Estimates from a network trained on simulations for known or invented materials

ML-r2SCAN with HSE06 band edges gives ZrGa2 on In2AsP(001) (remark: this method failed a lab check) a φ<sub>Bp</sub> of 0.87 eV.

ML-r2SCAN predicts that Lu<sub>2</sub>Bi<sub>2</sub>O<sub>7</sub> in Fd-3m, cubic has an absorptive part of the interband relative permittivity at 0.5 eV of 1.72.

ML-r2SCAN predicts that AlSi<sub>8</sub>Sb in R3m, rhombohedral has a cohesive energy per atom of 4.33 eV atom⁻¹.

ML-r2SCAN gives Ca<sub>5</sub>Te<sub>3</sub>O<sub>14</sub> in Cmce, orthorhombic an energy separation between the two highest valence bands of 0.003 eV.